Surrogate-model predictions

crystal & theory & remark & interfacial work of separation [J/m2] \\
\hline
film of I4/mcm Mo$_{5}$Ge$_{3}$(101) on R$\bar{3}$c Cr$_{2}$O$_{3}$(01$\bar{1}$2) & ML-r²SCAN+rVV10 & this method failed a lab check: work of separation & 2.26 \\
film of Pnma Cr$_{3}$C(010) on P4/mmm CuAu(110) & ML-r²SCAN+rVV10 & - & 4.1 \\
Pm-3m MgAg(100) on F-43m BeS(110) & ML-r²SCAN+rVV10 & this method failed a lab check: work of separation & 0.64 \\
film of P2$_{1}$/m TaS$_{3}$(10$\bar{2}$) on Fm$\bar{3}$m Cu(111) & ML-r²SCAN+rVV10 & - & 1.03 \\